Learned estimates of DFT results for known or invented materials (not calculations):

When the (100) surface of AlSeI (Pnma) is calculated with ML-r2SCAN+rVV10, the ionization energy is 6.19 eV. We ran ML-r2SCAN on a learned potential's paths on Nd migration by the vacancy mechanism in BaNdSn2S6 (Pmc21) (charge: 1, path: the easiest) and found that its migration barrier is 2.15 eV.